ML estimates for materials that may not exist (not first-principles results).

1. Co3Rb2F8 in C2/m, monoclinic: ML-r²SCAN+U+rVV10 effective hole mass 18.2 m₀
2. AlLi5S4 in P2_1/m, monoclinic, Li-site vacancy (V_Li): ML-r²SCAN+rVV10 with HSE06 band edges (remark: further charges may be stable) charge-state transition level (0/1+) referenced to the VBM 0.57 eV
3. Pd3LaSi2 in C2/m, monoclinic: ML-r2SCAN K_0 132 GPa
4. RuDyGeSi in P2_1/m, monoclinic: ML-r2SCAN shear modulus 59 GPa
5. GaRh5Mg2Si2 in P4/mbm, tetragonal: ML-r2SCAN (remark: without LO-TO splitting) highest optical phonon frequency at Γ 440 cm⁻¹
6. IrRbS2 in R-3m, rhombohedral: ML-TASK estimated band-gap energy 1.87 eV
7. Be8Cu3Co5 in Pm-3m, cubic: ML-r2SCAN resistivity ρ at 300 K 7.3 micro-ohm cm
8. amorphous Ge14Si14Ag21Te51: ML-r2SCAN (remark: a learned potential made the glass) static dielectric constant ε_0 23.2
9. Hf0.67Si0.17Ta0.16O2.08 glass: ML-r²SCAN+rVV10 (remark: a learned potential made the glass) mass density (ρ) 7.93 g/cm^3
10. Cs7RbSc8Se8S8 in P2/m: ML-r²SCAN+rVV10 K_0 43.1 GPa
11. Al0.55Si0.24Sr0.21O1.51 glass: ML-r²SCAN with HSE06's shift (remark: a learned potential made the glass; this method failed a lab check) estimated optical gap E_opt from Tauc extrapolation 5.85 eV
12. Ge0.48S0.42Si0.1 glass: an ML model of a learned potential mass density (ρ) 3.34 g/cm^3
13. Si2BAs in I-42d, interstitial H: an ML model of the study of a defect (r²SCAN, against HSE06's band edges) (remark: further charges may be stable) defect formation energy at mid-gap under the most favorable growth conditions 1.72 eV
14. PbIn4Al2ZrO12 in P1, triclinic: ML-r2SCAN formation energy per atom -2.37 eV per atom
15. SrBi2Si3O12Te in P2_13, cubic: ML-r2SCAN K_0 73 GPa
16. AlGaN2(10-10) covered by CaGe: ML-r²SCAN with HSE06 band edges (remark: this method failed a lab check) Φ_Bn 1.61 eV
17. amorphous SiO2–HfO2 dielectric stack incorporating a layer of P–Ra–O with cation fractions of 50% P and 50% Ra: ML-r2SCAN (remark: a learned potential made the glass; this method failed a lab check; the HfO2 is largely crystalline) V_th shift -0.853 V
18. C9H15ClN2O3 in P2_1, monoclinic: ML-r²SCAN+rVV10 formation energy per atom -0.35 eV per atom
19. PuCuCsSe3 in Ibam, orthorhombic: ML-HSE06 electronic contribution to the dielectric constant 6.87
20. Bi7ReCr7Ra7Rb8O46(30-2) surface in P2_1/c, monoclinic: ML-r²SCAN+rVV10 VBM depth below vacuum 4.98 eV
21. AlGaN2(0001) covered by TaPt2: ML-r²SCAN with HSE06 band edges (remark: this method failed a lab check) Φ_Bn 1.54 eV
22. GaAsSe in P3m1, trigonal, Ga-site vacancy (V_Ga): ML-r²SCAN with HSE06 band edges (remark: further charges may be stable) acceptor ionization energy (1−/0) 0.13 eV
23. Ba10Pd2PtRhAu2 in Pmm2: ML-r2SCAN shear modulus 9.5 GPa
24. CuCr2As2(0001) surface in P3m1, trigonal: ML-r²SCAN+rVV10 work function φ 4.57 eV